# Neural-network predictions for possibly hypothetical materials (not calculations)

At the ML-r2SCAN with HSE06 band edges level, Ti on Ge's site in Ge8Se7S in Cc (in the growth that favours it most) (remark: further charges may be stable) shows a formation energy with Fermi level in mid gap of 1.99 eV.

According to an ML model of the study of a defect (r2SCAN+rVV10, against HSE06's band edges, with one trapped carrier's self-interaction removed), a samarium-on-magnesium substitution in ordered MgTe0.75S0.25 in Pmm2 (remark: further charges may be stable) has a defect's formation energy in mid-gap, under the growth that favours it of 0.77 eV.

According to an ML model of the study of a defect (r2SCAN, against HSE06's band edges, with one trapped carrier's self-interaction removed), interstitial aluminum (Alᵢ) in orthorhombic dizinc titanate in Imma, orthorhombic (remark: further charges may be stable) has a defect's formation energy in mid-gap, under the growth that favours it of -0.83 eV.

According to ML-r2SCAN with HSE06 band edges, Mn on Ga's site in GaN in P63mc (in the growth that favours it most) (remark: further charges may be stable) has a formation energy with Fermi level in mid gap of 1.27 eV.

At the ML-r2SCAN with HSE06 band edges level, Mn on Al's site in AlF3 in R-3c (in the growth that favours it most) (remark: further charges may be stable) shows a formation energy with Fermi level in mid gap of -0.01 eV.

According to ML-r2SCAN with HSE06 band edges, a phosphorus substitutional on sulfur (PS) in orthorhombic Zn₂GeS₄ in Pmn2₁, orthorhombic (in the growth environment that most promotes this defect) (remark: further charges may be stable) has a formation energy with Fermi level in mid gap of 1.33 eV.

According to ML-r2SCAN with HSE06 band edges, a nickel substitutional on bismuth (NiBi) in monoclinic bismuth orthosilicate in Pc, monoclinic (in the growth environment that most promotes this defect) (remark: further charges may be stable) has a formation energy with Fermi level in mid gap of 1.03 eV.

At the ML-r2SCAN+rVV10 with HSE06 band edges level, interstitial selenium (Seᵢ) in cubic iron vanadium selenide FeV₂Se₄ in Fm3̄m, cubic (in the growth environment that most promotes this defect) (remark: further charges may be stable) shows a formation energy with Fermi level in mid gap of 2.33 eV.

According to an ML model of the study of a defect (r2SCAN, against HSE06's band edges), an indium substitutional on magnesium (InMg) in orthorhombic ordered MgAl₁.₇₅Ga₀.₂₅GeN₄ in Pmn2₁, orthorhombic (remark: further charges may be stable) has a defect's formation energy in mid-gap, under the growth that favours it of 0.53 eV.

At the ML model of the study of a defect (r2SCAN, against HSE06's band edges) level, a zirconium substitutional on niobium (ZrNb) in tetragonal lithium copper niobium sulfide LiCu₅Nb₂S₈ in I4̄m2, tetragonal (remark: further charges may be stable) shows a defect's formation energy in mid-gap, under the growth that favours it of 1.21 eV.

According to ML-r2SCAN with HSE06 band edges, an arsenic vacancy (VAs) in monoclinic ZnGa₄As₄S in Cm, monoclinic (in the growth environment that most promotes this defect) (remark: further charges may be stable) has a formation energy with Fermi level in mid gap of 2.40 eV.

At the ML-r2SCAN with HSE06 band edges level, an oxygen substitutional on nitrogen (ON) in trigonal tricarbon tetranitride in P31c, trigonal (in the growth environment that most promotes this defect) (remark: further charges may be stable) shows a formation energy with Fermi level in mid gap of 2.07 eV.